Estimates for ideal, clean interfaces

Q: What does estimated r2SCAN+rVV10 give for tetragonal CdSnP₂(100) covered by orthorhombic NiB(010) (remark: this method failed a lab check: work of separation)?
A: The work of separation is 1.5 J m⁻².

Q: What does estimated r2SCAN+rVV10 give for a Pt₃Sn(111)/Na₂O(110) stack (remark: this method failed a lab check: a work of adhesion's change between two substrates)?
A: The work of separation is 1.2 J m⁻².

Q: What does estimated r2SCAN+rVV10 give for Fd-3m MgCu2(100) on Pm-3m YZn(100)?
A: The work of separation is 2.9 J m⁻².

Task: estimate the estimated r2SCAN+rVV10 result for tetragonal CrO₂(110) covered by trigonal PtTe₂(0001).
Answer: work of separation 0.7 J m⁻²

Task: estimate the estimated r2SCAN+rVV10 result for Pm-3m NbIr3(111) on P63/mmc Ta2GaC(0001).
Answer: work of separation 5.9 J m⁻²

Task: estimate the estimated r2SCAN+rVV10 result for orthorhombic Rb₂PtS₂(001) covered by cubic NdCd(110) (remark: this method failed a lab check: work of separation).
Answer: work of separation 0.5 J m⁻²

Q: What does estimated r2SCAN+rVV10 give for R-3m Sb(01-15) on P-3m1 PtSe2(0001)?
A: The work of separation is 0.3 J m⁻².

Q: What does estimated r2SCAN+rVV10 give for hexagonal Ru₇B₃(11-20) covered by rhombohedral Ni₃C(10-14)?
A: The work of separation is 4.7 J m⁻².

Task: estimate the estimated r2SCAN+rVV10 result for hexagonal LiNbO₂(0001) covered by W(110) (Pm-3n) (remark: this method failed a lab check: work of separation).
Answer: work of separation 1.3 J m⁻²

Q: What does estimated r2SCAN+rVV10 give for orthorhombic V₆Si₅(011) covered by cubic HfW₂(110)?
A: The work of separation is 4.7 J m⁻².

Task: estimate the estimated r2SCAN+rVV10 result for hexagonal Pt₂Si₃(0001) covered by tetragonal NbP(101).
Answer: work of separation 2.6 J m⁻²

Task: estimate the estimated r2SCAN+rVV10 result for monoclinic Ga₂O₃(100) covered by trigonal Ta₂C(01-11) (remark: this method failed a lab check: work of separation).
Answer: work of separation 1.9 J m⁻²

Q: What does estimated r2SCAN+rVV10 give for cubic TmTl(110) covered by cubic SrMg(110)?
A: The work of separation is 1.4 J m⁻².

Q: What does estimated r2SCAN+rVV10 give for orthorhombic BaAg₂(112) covered by hexagonal LaGa₂(10-12)?
A: The work of separation is 1.5 J m⁻².

Q: What does estimated r2SCAN+rVV10 give for F-43m ThNiSn(110) on F-43m TiPtGe(110)?
A: The work of separation is 2.7 J m⁻².

Task: estimate the estimated r2SCAN+rVV10 result for rhombohedral Ba₃P₂O₈(0001) covered by cubic SrPd₂(111) (remark: this method failed a lab check: work of separation).
Answer: work of separation 1.2 J m⁻²